Formula	Space group	Case	Theory	Remark	Formation energy with Fermi level at valence band top (charge 0) [eV]
ordered Mg0.75Zn0.25O	Pmmm, #47	Pt(Mg) center, optimal growth conditions for forming the defect	ML-r2SCAN with HSE06 band edges	further charges may be stable	2.86
Cu2ZnGeSe4	I-42m	Ga on Zn's site, in the growth that favours it most	ML-r2SCAN with HSE06 band edges	further charges may be stable	0.76
Bi2Se3	Pnma	Cr on Bi's site, in the growth that favours it most	ML-r2SCAN+rVV10 with HSE06 band edges	further charges may be stable	1.07
InSbTe3	R3m, #160	Sb(In) center, optimal growth conditions for forming the defect	ML-r2SCAN+rVV10 with HSE06 band edges	further charges may be stable	0.05
Ag2SnGeS4	Pmn21, #31	Bi(Sn) center, optimal growth conditions for forming the defect	ML-r2SCAN with HSE06 band edges	further charges may be stable	1.01
Zn2SnSiAs4	I-4, #82	Al(Sn) center, optimal growth conditions for forming the defect	ML-r2SCAN with HSE06 band edges	further charges may be stable	0.47
BaCu2Se2	Pnma, #62	Ti(Se) center, optimal growth conditions for forming the defect	ML-r2SCAN with HSE06 band edges	further charges may be stable	3.66
Ca2Sn	Pnma, #62	Al(Sn) center, optimal growth conditions for forming the defect	ML-r2SCAN with HSE06 band edges	further charges may be stable	0.38
NaY(IO3)4	Cc	Na vacancy, in the growth that favours it most	ML-r2SCAN with HSE06 band edges	further charges may be stable	1.84
Ba3Sc2Al4Sb2P6	Pm, #6	C(Sb) center, optimal growth conditions for forming the defect	ML-r2SCAN with HSE06 band edges	further charges may be stable	2.35
AgAuF4	I4/mcm, #140	O(F) center, optimal growth conditions for forming the defect	ML-r2SCAN with HSE06 band edges	further charges may be stable	1.36
Be4Te3S	R3m	Mn on Be's site, in the growth that favours it most	ML-r2SCAN+rVV10 with HSE06 band edges	further charges may be stable	0.17